Machine-learning estimates, not calculations

At the estimated r2SCAN+rVV10 level, Im-3m W(111) on Fm-3m Cu(110) shows a work of separation of 4.17 J m-2.

At the estimated r2SCAN+rVV10 level, an orthorhombic IrSi(010)/cubic AlSb(110) junction (remark: this method failed a lab check: work of separation) shows a work of separation of 1.98 J m-2.

At the estimated r2SCAN+rVV10 level, a cubic Mo(110)/cubic HoMg(100) junction shows a work of separation of 3.06 J m-2.

According to estimated r2SCAN+rVV10, Fm-3m YB12(111) on Fd-3m Si(100) (remark: this method failed a lab check: work of separation) has a work of separation of 3.27 J m-2.